Properties predicted by machine learning:

## Ti3Ga3Pd2Rh (C2/m)
ML-r²SCAN results
interband ε_2 averaged over 800–2500 nm: 38.4

## Ta₉Zn₉Cu₄Ni₂ intermetallic (I4/mmm)
ML-r²SCAN results
interband ε_2 averaged over 800–2500 nm: 46.3

## Al₄Zn₅Ga₄Cu₅ intermetallic (Immm)
ML-r²SCAN results
interband ε_2 averaged over 800–2500 nm: 54.2

## Sc₃Bi₃Br₂ (scandium bismuth bromide) (C2/m)
ML-r2SCAN+rVV10 results
interband ε_2 averaged over 800–2500 nm: 12.4

## Tb₂Cu₅Li₁₂ intermetallic (R-3m)
ML-r²SCAN results
interband ε_2 averaged over 800–2500 nm: 45.2

## Mg₇Ni₂ intermetallic (P-31m)
ML-r²SCAN results
interband ε_2 averaged over 800–2500 nm: 38.9

## SrMg₃Al intermetallic (P2₁/m)
ML-r²SCAN results
interband ε_2 averaged over 800–2500 nm: 39.5

## Cu₂MgSe₃ (copper magnesium selenide) (P2₁/m)
ML-r2SCAN+rVV10 results
interband ε_2 averaged over 800–2500 nm: 8.5

## HfNiRhPt intermetallic (Pmmm)
ML-r²SCAN results
interband ε_2 averaged over 800–2500 nm: 19.6

## Ca8Bi5S (I-4)
ML-r²SCAN results
interband ε_2 averaged over 800–2500 nm: 5.6

## Hf4In3Rh5O3 (R-3m)
ML-r²SCAN results
interband ε_2 averaged over 800–2500 nm: 25.1

## La₂HfIn₉ intermetallic (P4/mmm)
ML-r²SCAN results
interband ε_2 averaged over 800–2500 nm: 47.7